Q: What does ML-r²SCAN+rVV10 give for the (201) surface of ScCr2Te4 (C2/m)?
A: The vacuum work function is 4.8 eV.

Task: estimate the ML-DD-RSH-CAM result for substitutional Gd on the Na site in N4 Na2 Np1 Ta1 (P2/m, monoclinic) (remark: further charges may be stable; 4f levels left out).
Answer: (-/0) acceptor level above the valence band 2.2 eV

Task: estimate the ML-DFT (r2SCAN) result for a (100)-oriented surface of Ag3 Ba1 Mg9 (C2/m, monoclinic).
Answer: γ_surf 0.8 J/m²

Task: estimate the ML-r²SCAN+rVV10 with HSE06 band edges result for P63/mmc Ru(0001) on F-43m ZnTe(100) (remark: this method failed a lab check).
Answer: electron injection barrier 1.6 eV

Task: estimate the ML-DFT (r2SCAN) result for a (130)-oriented surface of O13 Sc2 Ti5 (Cmcm, orthorhombic).
Answer: ionization energy 6.9 eV

Task: estimate the ML-r²SCAN+rVV10 result for Br5 Cd1 Cs3 (I4/mcm, tetragonal).
Answer: formation energy -1.7 eV atom⁻¹

Q: What does ML-r²SCAN+rVV10 with HSE06 band edges give for AlAs(110) with a ScNbO4(110) overlayer?
A: The hole barrier from the film into the substrate is -3.6 eV.

Task: estimate the ML-HSE06 + spin-orbit coupling result for the interface of Al0.8125Ga0.1875As0.4375Sb0.5625 with InxGa1−xSb (x = 0.125), (001) orientation, at the in-plane lattice constant of InP (remark: this method failed a lab check).
Answer: hole barrier from the first layer into the second layer -0.8 eV

Q: What does ML-r²SCAN+rVV10 give for Bi2 La4 Pt1 Se1 (P2/m, monoclinic)?
A: The modulus of elasticity in shear is 28 GPa.

Task: estimate the ML-hybrid DFT (HSE06) result for a (101)-oriented surface of Cu2 Fe2 O5 S2 Sr3 (I4/mmm, tetragonal) (from the bulk band edges).
Answer: ionization energy 4.3 eV

Task: estimate the ML-r²SCAN+U result for Hf1 O4 Pd1 (P21/c, monoclinic).
Answer: bulk modulus K 212 GPa

Task: estimate the ML-DFT (r2SCAN) result for Al4 Co1 In1 Rh1 (P4/mmm, tetragonal).
Answer: plasma energy 5.1 eV

Q: What does ML-DFT (r2SCAN) give for a (0001)-oriented surface of Al1 H2 Os1 Th1 (P63/mmc, hexagonal)?
A: The γ_surf is 1.4 J/m².

Q: What does ML-DFT (r2SCAN) give for amorphous Zn85Sn9Mg6 oxide (remark: a learned potential made the glass)?
A: The εs is 13.

Task: estimate the ML-hybrid DFT (HSE06) result for (SiO2)0.59(MgO)0.29(TiO2)0.12 glass (remark: a learned potential made the glass).
Answer: predicted band gap including tail states 4.5 eV

Q: What does ML-r²SCAN+rVV10 with HSE06 band edges give for the Bi(01-12)/ML BiOCl junction (remark: this method failed a lab check)?
A: The electron injection barrier is -0.2 eV.

Task: estimate the ML-r²SCAN+rVV10 result for P41212 Ti5Si4(101) on Fm-3m Pd(100) (remark: this method failed a lab check).
Answer: work of interfacial separation 4.9 J/m²

Task: estimate the ML-DFT (r2SCAN) result for Tm8C3S6 (P-31m).
Answer: bulk modulus K 100 GPa

Q: What does ML-r²SCAN+rVV10 give for F1 H7 O8 S4 Se3 (Fdd2, orthorhombic)?
A: The predicted bandgap is 3.5 eV.

Task: estimate the ML-r²SCAN+U result for Bi2 Mn1 O6 Sr1 (C2/c, monoclinic) (remark: without LO-TO splitting).
Answer: maximum zone-center phonon frequency (no LO-TO splitting) 666 1/cm

Task: estimate the ML-DFT (r2SCAN) result for CsK3LiGaGe5 (C2).
Answer: modulus of elasticity in shear 12 GPa

Q: What does ML-r²SCAN+rVV10 give for a (10-17)-oriented surface of Au2 Ba3 (R-3m, rhombohedral)?
A: The vacuum work function is 2.4 eV.

Task: estimate the ML-DFT (r2SCAN) result for Si83C17 glass (2.435 g/cm3) (remark: a learned potential made the glass).
Answer: εs 18

Task: estimate the ML-r²SCAN on a learned potential's paths result for Sb vacancy diffusion in Bi1 Ge1 O11 Sb1 W3 (I-4, tetragonal) (ion charge: 2, path: the easiest).
Answer: migration energy 2.1 eV